Surrogate-model predictions

| crystal | theory | remark | work of separation [J/m²] |
|---|---|---|---|
| film of WC(10-11) (P-6m2) on Mo3Al2C(110) (P4132) | ML-estimated r²SCAN+rVV10 | - | 4.26 |
| film of HgCdTe2(112) (P-4m2) [zincblende (110)] on RbHoSe2(10-14) (R-3m) | ML-estimated r²SCAN+rVV10 | - | 0.37 |
| Sc(0001) on Ga2O3(11−20) (corundum structure) | ML-estimated r²SCAN+rVV10 | this method failed a lab check: a work of adhesion's change between two substrates | 3.92 |
| Fm-3m TiC(100) on I-4 ZnGa2Se4(001) | ML-estimated r²SCAN+rVV10 | this method failed a lab check: work of separation | 0.92 |
| film of NbIr3(100) (Pm-3m) on ScSi(001) (Cmcm) | ML-estimated r²SCAN+rVV10 | - | 4.85 |
| film of RhSi(111) (P213) on Co2FeAl(111) (Fm-3m) | ML-estimated r²SCAN+rVV10 | - | 4.95 |
| film of ErSb(100) (Fm-3m) on ScNi2(111) (Fd-3m) | ML-estimated r²SCAN+rVV10 | - | 2.37 |
| film of MoGe2(001) (Pnma) on TiSi2(111) (Fddd) | ML-estimated r²SCAN+rVV10 | - | 3.11 |
| film of Nb2B3(010) (Cmcm) on La2SiO5(100) (P21/c) | ML-estimated r²SCAN+rVV10 | this method failed a lab check: work of separation | 1.81 |
| film of LaRu2(111) (Fd-3m) on CdTe(111)A (F-43m) | ML-estimated r²SCAN+rVV10 | this method failed a lab check: work of separation | 1.97 |
| film of Au(111) (Fm-3m) on BaAgP(0001) (P63/mmc) | ML-estimated r²SCAN+rVV10 | this method failed a lab check: work of separation | 1.02 |
| P63/mmc Dy(0001) on I41/amd YSi2(103) | ML-estimated r²SCAN+rVV10 | - | 2.43 |